Machine-learning estimates, not calculations

crystal & functional & remark & interfacial work of separation [J/m²] \\
\hline
Bi(0001) on CaO(110) (rock salt structure) & ML-r²SCAN+rVV10 & this method failed a lab check: a work of adhesion's change between two substrates & 0.63 \\
cubic NiAl(110) on triclinic Mg₂V₂O₇(001) & ML-r²SCAN+rVV10 & this method failed a lab check: work of separation & 0.85 \\
hexagonal ZnS(0001)A on hexagonal Si₃N₄(0001) & ML-r²SCAN+rVV10 & - & 1.27 \\
P4/mmm MnPt(101) on Fdd2 PdF4(010) & ML-r²SCAN+rVV10 & this method failed a lab check: work of separation & 4.17 \\